At the ML-r2SCAN meta-GGA level, CaFe₄Co₂B₂ [P4₂/mcm] shows a formation energy of -0.08 eV/atom.

At the ML-r2SCAN meta-GGA level, K₃GaTe₃ [C2/m] (T = 300 K) shows an isotopically pure lattice thermal conductivity of 0.44 W/(m K).

At the ML-r2SCAN meta-GGA level, Li₂Ca₃Ni₃Pb₃SO₁₂ [P6̄] shows a bulk modulus of 105 GPa.

At the ML-r2SCAN+rVV10 with HSE06 band edges level, Pm-3n W(100) on I23 Bi12GeO20(100) (remark: this method failed a lab check) shows an electron barrier of 0.78 eV.

At the ML-r2SCAN meta-GGA level, non-crystalline 64.9Ga₂O₃·12.6In₂O₃·19.8ZnO·2.7Al₂O₃ (remark: a learned potential made the glass) shows a static dielectric constant of 12.0.

According to ML-r2SCAN meta-GGA, a (0001)-oriented Sc₂AsSe surface [P6₃/mmc] has a surface energy of 1.22 J/m2.

At the ML-r2SCAN meta-GGA level, Cs₂NaEu₃O₆ [I2₁2₁2₁] shows a mean electron effective mass of 12.0 m_e.

According to ML-r2SCAN meta-GGA, a neutral O vacancy in MoGa(BO3)2 [R-3] (O-rich) has a formation energy of 6.32 eV.